ML estimates for real and hypothetical materials (not simulated directly)

compound, space group, functional, e⁻ polaron binding energy [meV]
ordered Ba0.5Ca1.5Si, "Pmc21, #26", ML-DFT (r2SCAN), 13
BHS, R3m, ML-r²SCAN+rVV10 and r²SCAN, 29
Lu3SnSb3Se6S8, P-1, ML-r²SCAN+rVV10 and r²SCAN, 31
SrNd2Te4, "P2/m, #10", ML-r²SCAN+rVV10 and r²SCAN, 24
Cd9TeSe2O18, "P1, #1", ML-DFT (r2SCAN), 79
KCu2ICl2, "P21/m, #11", ML-r²SCAN+rVV10 and r²SCAN, 42
Hf2SnN3O12F3, "Pm, #6", ML-DFT (r2SCAN), 336
MgZnCdF6, "P312, #149", ML-DFT (r2SCAN), 181
Sr3TeO6, "P21/c, #14", ML-DFT (r2SCAN), 144
kesterite Ag2CdSnS4, -, ML-DFT (r2SCAN), 10
MgZn3Cu6Ni2O12, "P1, #1", ML-DFT (r2SCAN), 94
Mg4(CN2)N2, P-3, ML-DFT (r2SCAN), 95
Sr3WN4, "Pmn21, #31", ML-DFT (r2SCAN), 95
CoScZrO5, "Pbca, #61", ML-DFT (r2SCAN), 237
YVCu5O7, "Pbcm, #57", ML-DFT (r2SCAN), 99
RhSbO4, I41md, ML-DFT (r2SCAN), 43